Surrogate-model predictions

| Compound | Symmetry | Case | Functional | Migration barrier [eV] |
|---|---|---|---|---|
| zinc-blende ZnTe | - | interstitial platinum (Pt<sub>i</sub>) diffusion, +1 charge state | ML-estimated r²SCAN | 0.41 |
| HfSiO4 | I41/amd | N migration by the interstitial mechanism, zircon-type, charge -1 | estimated HSE | 1.37 |
| β-Ga<sub>2</sub>O<sub>3</sub> | - | interstitial bismuth (Bi<sub>i</sub>) diffusion, +1 charge state | ML-r²SCAN | 0.92 |
| SiC | P63mc | As migration by the vacancy mechanism, 4H, on Si's site, paired with a vacancy of Si, charge -1 | ML-r²SCAN | 4.01 |
| HfO2 | P21/c | W migration by the interstitial mechanism, monoclinic, charge +4 | estimated r²SCAN | 2.69 |
| hcp Co | - | V<sub>Co</sub>-mediated N<sub>Co</sub> diffusion | ML-predicted r²SCAN | 0.99 |
| anatase TiO<sub>2</sub> | - | interstitial phosphorus (P<sub>i</sub>) diffusion, +1 charge state | ML-estimated r²SCAN | 1.52 |
| orthorhombic YF<sub>3</sub> | - | interstitial iodine (I<sub>i</sub>) diffusion, +1 charge state | estimated r²SCAN | 0.94 |
| cuprite Cu<sub>2</sub>O | - | interstitial iron (Fe<sub>i</sub>) diffusion, +1 charge state | ML-r²SCAN | 0.5 |
| MgO | Fm-3m | Pt migration by the interstitial mechanism, rock-salt, charge 0 | estimated r²SCAN | 0.87 |
| wurtzite AlN | - | V<sub>Al</sub>-mediated Mn<sub>Al</sub> diffusion, -3 charge state | ML-estimated HSE | 2.36 |
| bulk 2H-MoS<sub>2</sub> | - | interstitial tantalum (Ta<sub>i</sub>) diffusion, +3 charge state | ML-r²SCAN | 1.47 |
| corundum Al<sub>2</sub>O<sub>3</sub> | - | interstitial yttrium (Y<sub>i</sub>) diffusion, +3 charge state | ML-predicted HSE | 3.8 |
| diamond-cubic C | - | interstitial oxygen (O<sub>i</sub>) diffusion, -2 charge state | ML-estimated r²SCAN | 3.18 |
| diamond-cubic Si | - | interstitial chlorine (Cl<sub>i</sub>) diffusion, -1 charge state | ML-predicted r²SCAN | 1.21 |
| zinc-blende ZnS | - | V<sub>Zn</sub>-mediated Al<sub>Zn</sub> diffusion, -1 charge state | estimated r²SCAN | 1.63 |
| rutile GeO<sub>2</sub> | - | interstitial manganese (Mn<sub>i</sub>) diffusion, neutral | ML-HSE | 0.33 |
| ordered zinc-blende In<sub>0.5</sub>Ga<sub>0.5</sub>As | - | interstitial palladium (Pd<sub>i</sub>) diffusion, +1 charge state | surrogate HSE | 0.24 |
| zinc-blende ZnSe | - | interstitial tungsten (W<sub>i</sub>) diffusion, +1 charge state | ML-estimated r²SCAN | 0.98 |
| wurtzite ZnO | - | interstitial tellurium (Te<sub>i</sub>) diffusion, +4 charge state | ML-HSE | 1.56 |
| zinc-blende GaSb | - | interstitial niobium (Nb<sub>i</sub>) diffusion, neutral | ML-r²SCAN | 1.31 |
| ZrN | Fm-3m | Ga migration by the vacancy mechanism, rock-salt, on N's site, paired with a vacancy of N | surrogate r²SCAN | 3.85 |
| rock-salt TiN | - | V<sub>N</sub>-mediated I<sub>N</sub> diffusion | ML-r²SCAN | 3.8 |
| bcc Ta | - | V<sub>Ta</sub>-mediated Mg<sub>Ta</sub> diffusion | ML-r²SCAN | 0.78 |